HfC on ZnO(0001); ML-DFT (r2SCAN); interfacial energy: -3.8 J/m2
6H-SiC(000-1)–VNi2Ga interface; ML-DFT (r2SCAN); interfacial energy: 1.6 J/m2
In2AsP(001)–LuSi interface; ML-DFT (r2SCAN); interfacial energy: -0.3 J/m2
PtCoO2 on H-terminated diamond(001); ML-DFT (r2SCAN); interfacial energy: -0.1 J/m2
SiGe(100)–HfGe interface; ML-DFT (r2SCAN); interfacial energy: 1.3 J/m2
InAlAs2(110)–VNi3 interface; ML-DFT (r2SCAN); interfacial energy: 0.9 J/m2
Ga2AsSb(110)–Li interface; ML-DFT (r2SCAN); interfacial energy: -2.8 J/m2
AlGaSb2(110)–Mo3Si interface; ML-DFT (r2SCAN); interfacial energy: 1.5 J/m2
AlGaAs2(001)–LuSi interface; ML-DFT (r2SCAN); interfacial energy: -0.2 J/m2
YIn3 on InAlP2(110); ML-DFT (r2SCAN); interfacial energy: 0.3 J/m2
CaSi on InAlAs2(110); ML-DFT (r2SCAN); interfacial energy: -0.5 J/m2
AlP(001)–YAg interface; ML-DFT (r2SCAN); interfacial energy: -0.6 J/m2